A fitted model's guesses for real and hypothetical materials (not first-principles results):

When Rh₃Se₂ in R32 is calculated with ML-DFT-r2SCAN, the states at Fermi level is 0.477 per eV per atom.

When Al₉Rh₄Tm₁₁ in Cmmm is calculated with ML-DFT-r2SCAN, the states at Fermi level is 0.471 per eV per atom.

We ran ML-DFT-r2SCAN on Ni₂TiTa in R3̄m and found that its states at Fermi level is 0.77 per eV per atom.

When La4Al22CuB in P-1 is calculated with ML-DFT-r2SCAN, the states at Fermi level is 0.348 per eV per atom.